Machine-learning estimates, not calculations

Formula, Functional, Remark, Result
P6/mmm YSi2(11-20) on P21/m Zn3Mo2O9(001), ML-predicted r2SCAN+rVV10, this method failed a lab check: work of separation, work of separation per unit area 1 J m-2
CuAl(10-1) (C2/m)/BaNbO3(100) (Pm-3m) interface, ML-predicted r2SCAN+rVV10, -, work of separation per unit area 1.7 J m-2
PtSb(10-10) (P63/mmc)/NaBr(100) (Fm-3m) interface, ML-predicted r2SCAN+rVV10, this method failed a lab check: work of separation, work of separation per unit area 0.2 J m-2
Mg(0001) (P63/mmc)/PbI2(0001) (P63mc) [4H polytype] interface, ML-predicted r2SCAN+rVV10, this method failed a lab check: work of separation, work of separation per unit area 0.2 J m-2
film of Os(0001) on LiF(110) (rock salt type), ML-predicted r2SCAN+rVV10, this method failed a lab check: a work of adhesion's change between two substrates, interface separation energy 0.7 J m-2
TmAu(110) (Pm-3m)/HfO2(100) (Pca21) interface, ML-predicted r2SCAN+rVV10, this method failed a lab check: work of separation, work of separation per unit area 1.8 J m-2
Y2C(0001) (R-3m)/Ta2C(01-11) (P-3m1) interface, ML-predicted r2SCAN+rVV10, -, work of separation per unit area 2.6 J m-2
Fd-3m TiW(110) [bcc (110)] on Im-3m Mo(110), ML-predicted r2SCAN+rVV10, -, work of separation per unit area 6.5 J m-2
ZnPtF6(12-32) (R-3)/CaMg2Bi2(0001) (P-3m1) interface, ML-predicted r2SCAN+rVV10, -, work of separation per unit area 2 J m-2
TiAl(101) (P4/mmm)/YPtSb(100) (F-43m) interface, ML-predicted r2SCAN+rVV10, this method failed a lab check: work of separation, work of separation per unit area 2.1 J m-2
Hf5Te4(110) (I4/m)/Pd3B(001) (Pnma) interface, ML-predicted r2SCAN+rVV10, -, work of separation per unit area 2 J m-2
film of Ce(001) on Ti2N(101) (anti-rutile type), ML-predicted r2SCAN+rVV10, "this method has passed no lab check, and failed one on pairs that react", interface separation energy 2.8 J m-2
P63/mmc Co(0001) on C2/m TaAs2(20-1), ML-predicted r2SCAN+rVV10, -, work of separation per unit area 3 J m-2
YPt3(111) (Pm-3m)/PtSi(011) (Pnma) interface, ML-predicted r2SCAN+rVV10, -, work of separation per unit area 3.2 J m-2
Rh(100) (Fm-3m)/ZrB2(11-20) (P6/mmm) interface, ML-predicted r2SCAN+rVV10, -, work of separation per unit area 5.3 J m-2
Cd(0001) (P63/mmc)/Pd7Se4(100) (P21212) interface, ML-predicted r2SCAN+rVV10, -, work of separation per unit area 2 J m-2